Within ML-r2SCAN+rVV10 with HSE06 band edges, P42/mnm MgTa2O6(101) on Pnna GeAsSe(001) is found to have a valence band offset (MgTa₂O₆ relative to GeAsSe) of -1.53 eV. Within ML-r2SCAN+rVV10, glassy Te₀.₅₇Sb₀.₂₇Ga₀.₁₂Ge₀.₀₄ (remark: a learned potential made the glass) is found to have an elastic modulus (E) of 22.7 GPa. Within ML-HSE06+SOC, Zn0.375Cd0.625Se/In0.25Al0.5625Ga0.1875As on InAs0.0625P0.9375(110) (remark: this method failed a lab check) is found to have a valence band offset (Zn₀.₃₇₅Cd₀.₆₂₅Se relative to In₀.₂₅Al₀.₅₆₂₅Ga₀.₁₈₇₅As) of -0.68 eV. K6W2O9 (I4/m) was studied in ML-hybrid DFT (HSE06), where its predicted bandgap equals 4.64 eV. Ca8Mg3Tc3O18 (Cmcm) was studied in ML-hybrid DFT (HSE06), where its predicted bandgap equals 0.85 eV. Within ML-r2SCAN+rVV10, LiTl(100) with a PrH₂(111) overlayer (remark: this method failed a lab check) is found to have an ideal work of separation of 1.19 J m-2. An oxygen self-interstitial in PdCrO₄ (#63) was studied in ML-hybrid DFT (HSE06) (remark: further charges may be stable), where its (0/+1) defect level above the top of the valence band equals 0.61 eV. Mg2Hf3O8 (C2/m) was studied in ML-r2SCAN, without spin-orbit coupling, over all directions, where its electron effective mass equals 0.94 m0. Within ML-DFT (r2SCAN), Cr₂RuIr₉ (#123) is found to have an intrinsic resistivity at 300 K of 12.5 uOhm cm. Ru₂Co (131) (#63) was studied in ML-DFT (r2SCAN), where its WF equals 4.95 eV. Within ML-r2SCAN+rVV10, bilayer Th2SiTe4 (remark: this method failed a lab check) is found to have a W_sep of 0.285 J m-2. Within an ML model of a dielectric-dependent hybrid+SOC, SrZr₀.₅Hf₀.₅O₃/CaZrO₃ on Sr₀.₅Ca₀.₅HfO₃(001) (remark: this method failed a lab check) is found to have a conduction band offset (CaZrO₃ relative to SrZr₀.₅Hf₀.₅O₃) of 0.04 eV.